CaLaMg4Ta2 [Amm2] | ML-r2SCAN | mass density 5.34 g/cc
Na2Pt3Ge [R-3m] | ML-r2SCAN | mass density 11.3 g/cc
Y7ScTiFe2Rh5 [Amm2] | ML-r2SCAN | mass density 6.71 g/cc
Rb2BaH4 [I-42d] | ML-r2SCAN+rVV10 | mass density 3.29 g/cc
HfPd4Zn2Sn [P1] | ML-r2SCAN | mass density 11.1 g/cc
AgSb2TeSe3 [R-3m] | ML-r2SCAN+rVV10 | mass density 5.92 g/cc
CaAlGa5SbAs5 [P1] | ML-r2SCAN+rVV10 | mass density 4.92 g/cc
AuRuSi2 [P4/mmm] | ML-r2SCAN | mass density 10.3 g/cc
InAl4N5 [P21] | ML-r2SCAN | mass density 4.32 g/cc
CdNpO2(NbO3)2 [C2/m] | ML-r2SCAN+rVV10 | mass density 6.81 g/cc
Zr5TiMo12O47Se [Cm] | ML-r2SCAN+rVV10 | mass density 3.98 g/cc
La3Al2InGe3S12 [P21/c] | ML-r2SCAN | mass density 3.92 g/cc